| formula | method | remark | result |
|---|---|---|---|
| InxGa1−xSb (x = 0.125)/InAs interface (substrate: GaAs(001)) | ML-HSE06 with spin–orbit coupling | this method failed a lab check | band offset CBM(InAs) − CBM(In0.125Ga0.875Sb) -0.64 eV |
| AlxGa1−xN (x = 0.8125)/In0.0625Al0.75Ga0.1875N interface (substrate: Al0.5Ga0.5N(0001)) | ML-HSE06 with spin–orbit coupling | this method failed a lab check | band offset CBM(In0.0625Al0.75Ga0.1875N) − CBM(Al0.8125Ga0.1875N) -0.37 eV |
| ZnxCd1−xSe (x = 0.3125)/AlAs1−xSbx (x = 0.9375) interface (substrate: InP(001)) | ML-HSE06 with spin–orbit coupling | this method failed a lab check | band offset CBM(AlAs0.0625Sb0.9375) − CBM(Zn0.3125Cd0.6875Se) 0.91 eV |
| InP/CdxMg1−xS (x = 0.875) interface (substrate: InP(001)) | ML-HSE06 with spin–orbit coupling | this method failed a lab check | band offset CBM(Cd0.875Mg0.125S) − CBM(InP) -0.06 eV |
| In0.25Al0.5Ga0.25Sb/In0.125Al0.75Ga0.125As0.1875Sb0.8125 on In0.125Al0.875Sb(001) | ML-HSE06 with spin–orbit coupling | this method failed a lab check | band offset CBM(In0.125Al0.75Ga0.125As0.1875Sb0.8125) − CBM(In0.25Al0.5Ga0.25Sb) 0.04 eV |
| Zn0.75Cd0.25S0.8125Te0.1875/GaAs1−xPx (x = 0.375) interface (substrate: GaAs(001)) | ML-HSE06 with spin–orbit coupling | this method failed a lab check | band offset CBM(GaAs0.625P0.375) − CBM(Zn0.75Cd0.25S0.8125Te0.1875) 0.24 eV |
| GaP1−xSbx (x = 0.875)/In0.75Al0.1875Ga0.0625As interface (substrate: In0.5625Al0.4375P(001)) | ML-HSE06 with spin–orbit coupling | this method failed a lab check | band offset CBM(In0.75Al0.1875Ga0.0625As) − CBM(GaP0.125Sb0.875) -0.58 eV |
| InxGa1−xSb (x = 0.1875)/In0.625Al0.0625Ga0.3125As interface (substrate: Al0.5625Ga0.4375Sb(001)) | ML-HSE06 with spin–orbit coupling | this method failed a lab check | band offset CBM(In0.625Al0.0625Ga0.3125As) − CBM(In0.1875Ga0.8125Sb) -0.69 eV |